ML-DFT (r2SCAN) gives Mn in Cu at 800 K a GB segregation free energy of -0.23 eV. ML-DFT (r2SCAN) gives Ca in Cu at 650 K a GB segregation free energy of -1.36 eV.